Estimates for ideal, clean interfaces

Within estimated r2SCAN+rVV10, the B2 TbMg(100)/bcc Cs(100) interface is found to have a separation work of 0.6 J m⁻².
Within estimated r2SCAN+rVV10, the Pb(001)–Al2O3(0001) (corundum type) interface (remark: this method failed a lab check: a work of adhesion's change between two substrates) is found to have an ideal work of separation (W_sep) of 0.5 J m⁻².
the orthorhombic ZrPtGe(001)/tetragonal TiAl(001) interface was studied in estimated r2SCAN+rVV10, where its separation work equals 4.4 J m⁻².
the orthorhombic Si2N2O(110)/cubic BAs(110) interface was studied in estimated r2SCAN+rVV10, where its separation work equals 1.8 J m⁻².
Within estimated r2SCAN+rVV10, the Rh(111)–Mo-terminated A15-structured Mo3Si(001) interface (remark: this method has passed no lab check, and failed one on pairs that react) is found to have an ideal work of separation (W_sep) of 4.4 J m⁻².
Within estimated r2SCAN+rVV10, the C40 NbGe2(10-10)/monoclinic Pt3Si(11-1) interface is found to have a separation work of 3.3 J m⁻².
Within estimated r2SCAN+rVV10, Fm-3m K2PdCl6(100) on Fm-3m GeTe(100) is found to have a separation work of 0.2 J m⁻².
Within estimated r2SCAN+rVV10, the bcc Na(110)/rhombohedral RbTmS2(0001) interface (remark: this method failed a lab check: work of separation) is found to have a separation work of 0.2 J m⁻².